Machine-learning estimates, not calculations

{"compound": "R-3m Sr3V2O8(01-12) on Fd-3m La2Hf2O7(110)", "method": "surrogate r2SCAN+rVV10", "interfacial work of separation [J m⁻²]": 1.01}